Estimates for ideal, clean interfaces

CuAlTe$_{2}$ (110)/CsGeI$_{3}$ (11$\bar{2}$0) was studied in ML-r²SCAN+rVV10, where its ideal work of separation (W$_{sep}$) equals 0.33 J m⁻². Pd (100)/TbN (100) was studied in ML-r²SCAN+rVV10 (remark: this method failed a lab check: work of separation), where its ideal work of separation (W$_{sep}$) equals 2.48 J m⁻². Cs$_{2}$GeF$_{6}$ (110)/Li$_{2}$Te (110) was studied in ML-r²SCAN+rVV10, where its ideal work of separation (W$_{sep}$) equals 0.44 J m⁻². Within ML-r²SCAN+rVV10, I-4 Ni3P(110) on R-3m La2GeI2(0001) (remark: this method failed a lab check: work of separation) is found to have an ideal work of separation (W$_{sep}$) of 0.39 J m⁻². Al (111) on a LaPO$_{4}$ (001) substrate was studied in ML-r²SCAN+rVV10 (remark: this method failed a lab check: a work of adhesion's change between two substrates), where its separation work equals 0.74 J m⁻². Within ML-r²SCAN+rVV10, P63/mmc NiSb(10-10) on Pm-3m SrHg(100) is found to have an ideal work of separation (W$_{sep}$) of 1.85 J m⁻². NbB$_{2}$ (0001)/Al (111) was studied in ML-r²SCAN+rVV10, where its ideal work of separation (W$_{sep}$) equals 4.05 J m⁻². Within ML-r²SCAN+rVV10, TiAl (101) on a Li$_{2}$O (111) substrate (remark: this method failed a lab check: a work of adhesion's change between two substrates) is found to have a separation work of 0.81 J m⁻².